Q: What does ML-r2SCAN+rVV10 with HSE06 band edges give for antisite Sb on the Ba sublattice (Sb_Ba) in BaSb (P63mc) (under the most favorable growth conditions for the defect) (remark: further charges may be stable)?
A: The defect formation energy of the +2 charge state for EF at the valence band edge is 1.70 eV.

Task: estimate the ML-r2SCAN with HSE06 band edges result for Bi on K's site in K3BiO3 (I-43m) (in the growth that favours it most) (remark: further charges may be stable).
Answer: defect formation energy of the +2 charge state for EF at the valence band edge -1.91 eV

Task: estimate the ML-r2SCAN with HSE06 band edges result for a B monovacancy (V_B) in RbZn2BO3Br2 (R32) (under the most favorable growth conditions for the defect) (remark: further charges may be stable).
Answer: defect formation energy of the +2 charge state for EF at the valence band edge 3.00 eV

Task: estimate the ML-r2SCAN with HSE06 band edges result for interstitial As (As_i) in Be2SrAs2 (P-3m1) (under the most favorable growth conditions for the defect) (remark: further charges may be stable).
Answer: defect formation energy of the +2 charge state for EF at the valence band edge 3.33 eV

Task: estimate the ML-r2SCAN with HSE06 band edges result for a Te monovacancy (V_Te) in ordered CsAlTe0.5S1.5 (C2) (under the most favorable growth conditions for the defect) (remark: further charges may be stable).
Answer: defect formation energy of the +2 charge state for EF at the valence band edge -1.72 eV

Q: What does ML-r2SCAN+rVV10 with HSE06 band edges give for interstitial N (N_i) in La3InN4 (P-43m) (under the most favorable growth conditions for the defect) (remark: further charges may be stable)?
A: The defect formation energy of the +2 charge state for EF at the valence band edge is 0.66 eV.

Q: What does ML-r2SCAN with HSE06 band edges give for a Sc atom occupying a Ce lattice site (Sc_Ce) in cerium dioxide (Fm-3m) (under the most favorable growth conditions for the defect) (remark: further charges may be stable)?
A: The defect formation energy of the +2 charge state for EF at the valence band edge is -0.02 eV.

Q: What does ML-r2SCAN with HSE06 band edges give for interstitial O (O_i) in Cu3ZnO4 (P-43m) (under the most favorable growth conditions for the defect) (remark: further charges may be stable)?
A: The defect formation energy of the +2 charge state for EF at the valence band edge is 2.34 eV.